Zn2Cu3Si10N15 [No. 8] by ML-r²SCAN -> largest clamped film e31f 0.4 C/m²
Na2WS4 [No. 111] by ML-r2SCAN+rVV10 and r2SCAN -> largest clamped film e31f 0.17 C/m²
Ga7AlN8 [No. 216] by ML-r2SCAN+rVV10 and r2SCAN -> largest clamped film e31f 0.34 C/m²
InSeS [No. 9] by ML-r²SCAN -> largest clamped film e31f 0.5 C/m²
AgInTeS [No. 9] by ML-r2SCAN+rVV10 and r2SCAN -> largest clamped film e31f 0.32 C/m²
MnAl2SeTe3 [No. 1] by ML-r2SCAN and HSE06 -> largest clamped film e31f 0.11 C/m²
Li2SO4 [I-42m] by ML-r²SCAN -> largest clamped film e31f 0.17 C/m²
SrZn2Cu2Hg6GeS12 [No. 40] by ML-r²SCAN -> largest clamped film e31f 0.7 C/m²
Si7F16 [No. 9] by ML-r2SCAN+rVV10 and r2SCAN -> largest clamped film e31f 0.4 C/m²
Y5HfTi3Sb4O24 [No. 4] by ML-r2SCAN+U and PBEsol+U -> largest clamped film e31f 0.7 C/m²
SrCu2GeSe4 [No. 40] by ML-r²SCAN -> largest clamped film e31f 0.21 C/m²
TeS2 (tellurium disulfide) [No. 4] by ML-r2SCAN+rVV10 and r2SCAN -> largest clamped film e31f 0.6 C/m²